{"formula": "Ba3Nd2F12", "sg": "No. 174", "xc": "ML-r2SCAN with spin–orbit coupling", "SOC-induced conduction-band spin splitting [meV]": 0.1}
{"formula": "selenium monoxide", "sg": "No. 131", "xc": "ML-r2SCAN with spin–orbit coupling", "SOC-induced conduction-band spin splitting [meV]": 0.0}
{"formula": "Ba3SrZr4V8O32", "sg": "No. 147", "xc": "ML-r2SCAN with spin–orbit coupling", "SOC-induced conduction-band spin splitting [meV]": 0.0}
{"formula": "Ac2Nb3SeO4F5", "sg": "Fdd2", "xc": "ML-r2SCAN with spin–orbit coupling", "SOC-induced conduction-band spin splitting [meV]": 0.5}